In place of calculations or measurements, all entries below give a machine-learned model's estimate of what the named method would yield. Some random noise has been added.

For an interface between PdSn3 (relaxed from COD 1536193) and Si(001) containing Al occupying one Si site (remark: an idealized interface), the solute segregation energy (energy with the dopant at its preferred interface site less that with it in the semiconductor) at the ML-estimated r2SCAN level of theory is -1.03 eV.
Note that the ML-estimated r2SCAN relaxed work of separation (impurity left on the energetically preferred surface) for the La(001)/A-type sesquioxide-type La2O3(0001) interface after the addition of a sheet density of 3.7e14 C atoms per cm² (remark: not checked against measurements) is about 1.4 J/m².
Using ML-estimated HSE06, we find that the pair binding energy for substitutional Nb on the Ga site in the first coordination shell of the O_i defect in GaAs (remark: all defects neutral) is about 2.11 eV.
ML-estimated HSE06 puts the pair dissociation energy (energy needed to split the neutral pair into isolated neutral defects) for the nearest-neighbour configuration of N occupying one Te site and Zr on the Zn sublattice in ZnTe (F-43m) at 3.2 eV.
